Estimates for ideal, clean interfaces

Formula & Functional & Remark & Ideal work of separation (W$_{sep}$) [J/m^2] \\
\hline
Fm-3m La(100) on Pnma SrTa2O6(100) & surrogate r²SCAN+rVV10 & this method failed a lab check: work of separation & 1.59 \\
F-43m CuCl(100) on P4/nmm SrTiN2(001) & surrogate r²SCAN+rVV10 & - & 1.23 \\
monoclinic NdPO$_{4}$ (010)/tetragonal CaO$_{2}$ (001) interface & surrogate r²SCAN+rVV10 & - & 0.52 \\
rhombohedral Ni$_{3}$C (11$\bar{2}$3)/face-centered cubic Al (100) interface & surrogate r²SCAN+rVV10 & - & 3.85 \\
body-centered cubic K (110)/tetragonal Nb$_{21}$S$_{8}$ (110) interface & surrogate r²SCAN+rVV10 & - & 0.82 \\
full-Heusler Co$_{2}$MnAl (111)/MAX-phase Ti$_{2}$GaN (0001) interface & surrogate r²SCAN+rVV10 & - & 5.01 \\
Fm-3m CdO(100) on Fm-3m K2PdCl6(110) & surrogate r²SCAN+rVV10 & - & 0.36 \\
Fm-3m LaTe(100) on Pm-3m HfRu(100) & surrogate r²SCAN+rVV10 & - & 2.88 \\